Surrogate-model predictions

Within ML-HSE06, the first-neighbour pair formed by the La_Zr substitutional defect and a single Zr interstitial in monoclinic ZrO2 (remark: shallow levels aren't counted) is found to have a E(+2/+1) − E_VBM of 3.59 eV.

The nearest-neighbour configuration of one Se atom in place of a host O atom and an extra Na atom between lattice sites in α-quartz SiO2 was studied in ML-predicted HSE06 (remark: shallow levels aren't counted), where its energy of the +3/+1 transition above the valence band top equals 0.11 eV.

Within ML-predicted HSE06, Cd on Hf's site next to N on O's site in monoclinic HfO2 is found to have a stabilization energy of the pair in Cd_Hf(-2) + N_O(-1) → Cd_Hf–N_O(-3) of -0.54 eV.

Oxygen migration by the interstitial mechanism in C (Fd-3m) (diamond-cubic, charge -2) was studied in ML-estimated HSE06, where its migration barrier equals 2.63 eV.

Within surrogate HSE06, Cl occupying one Si site paired with F on the C sublattice at nearest-neighbour distance in 4H-SiC is found to have a binding energy (positive if they attract) (Cl_Si(0) + F_C(+1) → Cl_Si–F_C(+1)) of 3.1 eV.

The 1NN complex of one Mn atom in an interstitial position with an interstitial Ni atom in Si-I was studied in ML-predicted HSE06, where its association energy for Mn_i(+2) + Ni_i(0) → Mn_i–Ni_i(+2) equals 0.22 eV.

Substitutional Ni on the Al site adjacent to an empty Al lattice site in α-Al2O3 was studied in ML-predicted HSE06, where its binding energy of the complex formed via Ni_Al(0) + v_Al(0) → Ni_Al–v_Al(0) equals 1.2 eV.

Within ML-predicted HSE06, W in interstitial configuration [+2] in InP (F-43m) (zinc-blende) is found to have an activation energy for migration of 1.26 eV.